## Al2PtIn intermetallic in P4/mmm, #123
ML-r2SCAN results
interband contribution to ε2 at 0.75 eV: 46

## IrRhAl4 intermetallic in C2/m, #12
ML-r2SCAN results
interband contribution to ε2 at 0.75 eV: 6

## Eu3Tl2 in P4/mbm
ML-r²SCAN+rVV10 results
interband contribution to ε2 at 0.75 eV: 43

## Hf6WGa5 intermetallic in Immm, #71
ML-r2SCAN results
interband contribution to ε2 at 0.75 eV: 39

## Sc3Al4Se in I4/mcm
ML-r2SCAN results
interband contribution to ε2 at 0.75 eV: 41

## MgTiRh2 intermetallic in P4/mmm, #123
ML-r2SCAN results
interband contribution to ε2 at 0.75 eV: 55

## indium rhodium antimonide (In2RhSb) in R3m, #160
ML-r²SCAN+rVV10 results
interband contribution to ε2 at 0.75 eV: 32

## Zr3Ti in Imm2
ML-r2SCAN results
interband contribution to ε2 at 0.75 eV: 59